ML-DFT (r2SCAN) predicts that a Tb₂ZnSnO₆(101̄4) slab (R3̄) (from the bulk band edges) (remark: 4f levels left out) has an ionization potential of 6.59 eV. an ML model of a dielectric-dependent hybrid+SOC predicts that the β-(AlₓIn₁₋ₓ)₂O₃ (x = 0.75)/β-AlInₓGa₁₋ₓO₃ (x = 0.5) heterojunction, pseudomorphic on β-Ga₂O₃(010) (remark: this method failed a lab check) has a valence band offset ΔE_v (positive if lower in β-AlIn₀.₅Ga₀.₅O₃) of -0.18 eV. ML-r²SCAN+rVV10 predicts that single-layer SnS₂ contacted by RhTe₂ has a work of adhesion W_adh for rigid separation of 0.26 J/m^2. ML-DFT (r2SCAN) predicts that the (01-12) surface of GeSe (P3m1) has an ionization potential of 4.80 eV.